Surrogate-model predictions

When substitutional Sc on the La sublattice next to Sr at a La site in rhombohedral LaAlO3 is calculated with ML-estimated HSE06 (remark: shallow levels aren't counted), the +1/0 ionization level above the VBM is 0.34 eV.
We ran ML-estimated HSE06 on a H_i interstitial beside zinc on the silicon site in hafnon, HfSiO4 and found that its pair binding energy at total charge -3 is -0.63 eV.
When Zn at a site normally held by C in the first coordination shell of Sn substituting for C in diamond (C) is calculated with ML-HSE06, the reaction energy gain for Sn_C(0) + Zn_C(0) → Sn_C–Zn_C(0) is 3.9 eV.
We ran ML-predicted HSE06 on a complex of Sn replacing an Al atom and a Ti atom occupying an Al site in wurtzite AlN (space group P63mc) and found that its reaction energy gain for Sn_Al(-1) + Ti_Al(0) → Sn_Al–Ti_Al(-1) is 0.7 eV.